formula  symmetry  system  method  remark  result
monolayer GaSe on Cr(110)  -  -  ML-r²SCAN+rVV10 with HSE06 band edges  this method failed a lab check  φ_Bn 0.93 eV
HgSe  P3221  (0001) surface, from the bulk band edges  ML-HSE06  -  ionization potential (IP) 5.82 eV
SnO2 (stannic oxide)  P6_3mc  point defect Vac_O^0, O-rich  ML-r2SCAN  -  formation energy 3.89 eV
tetragonal SmSF(001)/Pd(111) [Fd-3m] interface, coincidence cell 3  -  -  ML-r²SCAN+rVV10  this method failed a lab check  work of interfacial separation 2.02 J/m^2
Sr2Zn13Pt8Rh  Pmmm  -  ML-r2SCAN  -  electrical resistivity at 300 K 13.4 uOhm cm
Ir with Tl in solid solution (600 K)  -  -  ML-r2SCAN  -  grain-boundary segregation free energy ΔG_seg -1.14 eV
glassy Si54As3Se43  -  -  ML-r²SCAN+rVV10  a learned potential made the glass  per-atom formation energy -0.18 eV/atom
La3Sn2SbTe8  C2/m  -  ML-r²SCAN+rVV10  -  static dielectric constant 44.1
O3Mn3C  P31m  (0001) surface plane  ML-PBEsol  -  surface formation energy 0.51 J/m^2
Ac2Te2Se  R-3m  -  ML-HSE06  -  predicted energy band gap 2.07 eV
Ba2CoNi4Ge4  C2/m  point defect Vac_Ba^0, Ba-rich  ML-r2SCAN  -  formation energy 2.95 eV
amorphous Al73Si15Mg12 oxide  -  -  ML-HSE06  a learned potential made the glass  predicted gap with tail states 5.22 eV